Properties predicted by machine learning (not simulated directly)

Calculations on LiTlMnI$_{4}$ (lithium thallium manganese iodide) in #82 with ML-r2SCAN+U+rVV10 and HSE06 yield a static relative permittivity of 9. Calculations on O vacancy (Vac$_{O}$) diffusion in AgZr$_{7}$O$_{16}$ (silver zirconium oxide) in #1 (ion charge: -2, path: the easiest) with ML-r2SCAN on a learned potential's paths yield a migration barrier E$_{m}$ of 0.9 eV. With ML-DFT (r2SCAN), we obtain for C$_{6}$H$_{14}$ClNO$_{6}$ in #4 (remark: without LO-TO splitting) an ω$_{max}$(Γ) of 3519 cm⁻¹. With ML-r2SCAN+rVV10 with HSE06 band edges, we obtain for Pmn21 WTe2(001) on P42/mnm MnO2(110) (remark: this method failed a lab check) an n-SBH of 0.3 eV. Calculations on Pm-3m Sr3SnO(100) on Cmcm La3TaO7(100) with ML-r2SCAN+rVV10 with HSE06 band edges (remark: this method failed a lab check) yield an n-SBH of 1.3 eV. With ML-r2SCAN+rVV10, we obtain for a-B$_{17.2}$K$_{15.9}$Si$_{11}$O$_{55.8}$ (remark: a learned potential made the glass) a Young's modulus E of 29 GPa. Calculations on the (0001) face of Sc$_{2}$Ga$_{4}$O$_{9}$ (scandium gallium oxide) in #165 with ML-RPBE yield an adsorption energy of atomic hydrogen at the GGA-RPBE level of 0.6 eV. Calculations on a Ga$_{0.125}$In$_{0.875}$P/AlP$_{0.1875}$As$_{0.8125}$ heterostructure on GaAs(001) with ML-HSE06 with spin–orbit coupling (remark: this method failed a lab check) yield a barrier height for electrons going from In$_{0.875}$Ga$_{0.125}$P to AlAs$_{0.8125}$P$_{0.1875}$ of 0.2 eV. With ML-DFT (r2SCAN), we obtain for BaPoO$_{3}$ in #62 an average electron effective mass of 0.6 m₀. Calculations on an Al$_{0.6875}$In$_{0.3125}$N/Ga$_{0.9375}$In$_{0.0625}$N heterostructure on AlN(0001) with ML-HSE06 with spin–orbit coupling (remark: this method failed a lab check) yield a barrier height for electrons going from In$_{0.3125}$Al$_{0.6875}$N to In$_{0.0625}$Ga$_{0.9375}$N of 0.1 eV. With ML-r2SCAN+rVV10, we obtain for the (110) face of Li$_{2}$MnSnSe$_{4}$ (lithium manganese tin selenide) in #82 an ionization potential (IP) of 5.9 eV. Calculations on the single-layer HfSe$_{2}$/Cu (100) interface with ML-r2SCAN+rVV10 with HSE06 band edges (remark: this method failed a lab check) yield an n-SBH of 0.2 eV. Calculations on Ta$_{3}$MnFe$_{2}$ intermetallic in #65 with ML-DFT (r2SCAN) yield an average linear thermal expansivity at T = 300 K of 6 ppm/K. Calculations on amorphous As72Mg15Sn13 oxide with ML-r2SCAN+rVV10 (remark: a learned potential made the glass) yield an energy of formation ΔE$_{f}$ of -1.7 eV/atom. With ML-r2SCAN+rVV10 with HSE06 band edges, we obtain for Fe incorporated on the Ge sublattice (FeGe) in GeS$_{2}$ in #137 (at the chemical potential limit most favorable to the defect) (remark: further charges may be stable) a formation energy ΔE$_{f}$ with the Fermi level at the center of the bandgap of 0.9 eV. Calculations on V3SBr7 in Cm with ML-r2SCAN+U+rVV10 and HSE06 yield a static relative permittivity of 7.